| Crystal | Theory | Remark | Electron barrier [eV] |
|---|---|---|---|
| GaSe monolayer contacted by Ir(111) | ML-r2SCAN+rVV10 with HSE06 band edges | this method failed a lab check | 1.01 |
| monolayer ZrS3 on Cd(10-10) | ML-r2SCAN+rVV10 with HSE06 band edges | this method failed a lab check | 0.05 |
| α-In2Se3 monolayer (octahedral In down) contacted by Cu(111) | ML-r2SCAN+rVV10 with HSE06 band edges | this method failed a lab check | -0.49 |
| WSi2N4 monolayer contacted by AuAl2(111) | ML-r2SCAN+rVV10 with HSE06 band edges | this method failed a lab check | 0.97 |
| SnSe monolayer contacted by Pb(111) | ML-r2SCAN+rVV10 with HSE06 band edges | this method failed a lab check | 0.59 |
| WSi2N4 monolayer contacted by Ru(10-10) | ML-r2SCAN+rVV10 with HSE06 band edges | this method failed a lab check | 0.64 |
| MoSi2N4 monolayer contacted by Co(10-10) | ML-r2SCAN+rVV10 with HSE06 band edges | this method failed a lab check | 0.05 |
| monolayer GaS on Mg(0001) | ML-r2SCAN+rVV10 with HSE06 band edges | this method failed a lab check | 0.44 |